These calculated values have been blurred a little, so none is exact.

Applied to a Σ17(410) boundary in molybdenum missing its tightly packed atom, approximate r²SCAN gives the E_seg per defect as about -2.96 eV.
Q: What is the approximate r2SCAN (VASP, on a learned potential's structure, grain ang: 15, mesh ang: 32, relaxed ang: 10) E_seg per defect for a Σ19(331) grain boundary in Rh with O in hole 1? A: -1.8 eV.
Within the approximate r2SCAN (VASP, on a learned potential's structure, cutoff ev: 450, mesh ang: 32, semicore: True) approximation, the E_seg per defect for a Σ17(530) grain boundary in Mo with O in hole 2 takes the value about -1.88 eV.
The approximate r2SCAN (Ansatz, on a learned potential's structure, mesh ang: 32) value of the E_seg per defect for a Σ5(310) grain boundary in iridium with silicon segregated to interstitial site 1 is about -1.53 eV.
As for a Σ9(114) boundary in copper with one carbon atom in each of interstices 1 and 2, the E_seg per defect with approximate r²SCAN comes out at about -0.4 eV.
According to approximate r2SCAN (Ansatz, on a learned potential's structure, grain ang: 15, mesh ang: 48, relaxed ang: 10), the E_seg per defect for a Σ11(113) grain boundary in Ir with O in hole 1 equals about -1.96 eV.
The value we adopt for the approximate r2SCAN (Ansatz, on a learned potential's structure, mesh ang: 32) E_seg per defect of the Ru (11-21) GB + O interstitial (site #2) is about -0.80 eV.
For a Σ3 (111) twin boundary in copper with sulfur replacing the host atom at one spacious site per 4 boundary unit cells, approximate r²SCAN gives the E_seg per defect as about 0.0 eV.
Next is a Σ13(134) Rh grain boundary with S at interstitial site 3, where approximate r²SCAN puts the E_seg per defect at about -2.10 eV.
For a system consisting of a Σ7(123) grain boundary in Mo with its tight atom taken out, in a 2-fold cell, the approximate r2SCAN (Ansatz, on a learned potential's structure, mesh ang: 32) E_seg per defect is -1.54 eV.
At the approximate r2SCAN (Ansatz, on a learned potential's structure, mesh ang: 32) level, the E_seg per defect for a Σ9(114) grain boundary in Cu with S for its roomy atom is about -0.2 eV.
Checked the approximate r2SCAN (Ansatz, on a learned potential's structure, coarse mesh) E_seg per defect for a Σ3(111) twin boundary in copper with oxygen replacing the host atom at the small-volume site in a 7-fold supercell and got 0.2 eV.
The predicted E_seg per defect for Ru (10-14) GB structure 2 with C_i at site 2, using approximate r²SCAN, is -1.67 eV.
Property: E_seg per defect; system: a Σ = 13 (320) CSL boundary in molybdenum (second configuration) containing an impurity atom of carbon in interstice 2; approximate r²SCAN value: about -2.76 eV.
Approximate r²SCAN | a Σ = 7 (123) CSL boundary in copper (cell multiplied by 2) with S inserted at interstitial position 3 and C in place of the tightly packed Cu atom | E_seg per defect | -0.26 eV
Approximate r²SCAN puts the E_seg per defect for a Σ13(510) Cu grain boundary with S at interstitial site 1 at -0.83 eV.
Within approximate r2SCAN (VASP, on a learned potential's structure, mesh ang: 32), the E_seg per defect for a Σ7(123) grain boundary in Mo with C in hole 3 comes to -1.36 eV.
The approximate r2SCAN (VASP, on a learned potential's structure, coarse mesh) functional places the E_seg per defect for a Σ5(310) grain boundary in Cu with S in hole 1 at about -1.21 eV.
